Surrogate-model predictions for materials that may not exist.

Calculations on Ag2 Br8 Mn3 (R-3m) with ML-HSE06 yield a predicted bandgap of 3.66 eV.

Calculations on Mo1 S35 Tc1 W17 (Cm) with ML-HSE06 yield a predicted bandgap of 0.91 eV.

Calculations on Cl6 Ga1 Na1 U1 (P-31c) with ML-HSE06 yield a predicted bandgap of 2.73 eV.

Calculations on Al2 Nd2 O7 Sr1 (I4/mmm) with ML-HSE06 (remark: 4f levels left out) yield a predicted bandgap of 4.65 eV.

With ML-HSE06, we obtain for Cl8 Cs1 V2 (P-1) a predicted bandgap of 0.09 eV.

With ML-HSE06, we obtain for BaSn2I6 (C2/m) a predicted bandgap of 2.82 eV.

Calculations on Cu1 Ni4 Se8 (F-43m) with ML-HSE06 yield a predicted bandgap of 0.00 eV.

With ML-HSE06, we obtain for Ba1 Cl7 Ta1 (P2_1/c) a predicted bandgap of 3.96 eV.

Calculations on Al3 B4 O12 Sc1 (P3) with ML-HSE06 yield a predicted bandgap of 6.71 eV.

Calculations on Ba1 I1 Li1 O6 Os1 (F-43m) with ML-HSE06 yield a predicted bandgap of 1.57 eV.

Calculations on Ca3 P10 Sn3 Sr2 Zn3 (Cc) with an ML model of an optimally tuned hybrid with spin-orbit coupling yield a predicted bandgap of 1.49 eV.

Calculations on Au1 Ba2 F6 (Cmce) with ML-HSE06 yield a predicted bandgap of 2.90 eV.